Surrogate-model predictions

According to ML-predicted r2SCAN+rVV10, Sc(0001) on YAlO3(100) (orthorhombic perovskite structure) (remark: this method failed a lab check: a work of adhesion's change between two substrates) has a work of separation of 2.26 J/m².
According to ML-predicted r2SCAN+rVV10, molybdenum dioxide (100) [P21/c]/zinc fluoride (101) [P42/mnm] (remark: this method failed a lab check: work of separation) has a work of separation of 2.56 J/m².
At the ML-predicted r2SCAN+rVV10 level, CaTi2O4 (010) [Cmcm]/gallium nitride (100) [F-43m] (remark: this method failed a lab check: work of separation) shows a work of separation of 3.61 J/m².
According to ML-predicted r2SCAN+rVV10, PdCoO2 (0001) [R-3m]/NdPdBi (110) [F-43m] (remark: this method failed a lab check: work of separation) has a work of separation of 3.45 J/m².
According to ML-predicted r2SCAN+rVV10, zirconium dodecaboride (100) [Fm-3m]/hafnium oxide (100) [Pca21] (remark: this method failed a lab check: work of separation) has a work of separation of 2.28 J/m².
According to ML-predicted r2SCAN+rVV10, tantalum nitride (100) [Fm-3m]/CaPtO3 (011) [Cmcm] (remark: this method failed a lab check: work of separation) has a work of separation of 3.46 J/m².
According to ML-predicted r2SCAN+rVV10, I4/mmm ZrAl3(001) on R-3m Bi4Te3(10-11) (remark: this method failed a lab check: work of separation) has a work of separation of 1.49 J/m².
At the ML-predicted r2SCAN+rVV10 level, Pm-3m TmAu(110) on I-42d CuGaSe2(101) (remark: this method failed a lab check: work of separation) shows a work of separation of 1.76 J/m².
At the ML-predicted r2SCAN+rVV10 level, Co2FeAl (111) [Fm-3m]/lead fluoride (111) [Fm-3m] (remark: this method failed a lab check: work of separation) shows a work of separation of 1.32 J/m².
At the ML-predicted r2SCAN+rVV10 level, the β-gallia-structured gallium oxide (010)–CuZn (110) interface (remark: this method failed a lab check: a work of adhesion's change between two substrates) shows a work of separation of 1.72 J/m².
According to ML-predicted r2SCAN+rVV10, niobium phosphide (103) [I41md]/CuPN2 (101) [I-42d] (remark: this method failed a lab check: work of separation) has a work of separation of 1.99 J/m².
At the ML-predicted r2SCAN+rVV10 level, the lead(II) oxide (001)–antimony (0001) interface (remark: this method failed a lab check: a work of adhesion's change between two substrates) shows a work of separation of 0.29 J/m².
According to ML-predicted r2SCAN+rVV10, hafnium triselenide (001) [P21/m]/lanthanum copper oxysulfide (001) [P4/nmm] has a work of separation of 0.68 J/m².
According to ML-predicted r2SCAN+rVV10, Pt3Si (110) [C2/m]/KAgO (101) [I4/mmm] (remark: this method failed a lab check: work of separation) has a work of separation of 1.13 J/m².
At the ML-predicted r2SCAN+rVV10 level, Ce(111) on BaWO4(001) (scheelite structure) (remark: this method failed a lab check: a work of adhesion's change between two substrates) shows a work of separation of 1.17 J/m².
At the ML-predicted r2SCAN+rVV10 level, YIr2 (110) [Fd-3m]/sodium pentasulfide (011) [Pnma] (remark: this method failed a lab check: work of separation) shows a work of separation of 2.99 J/m².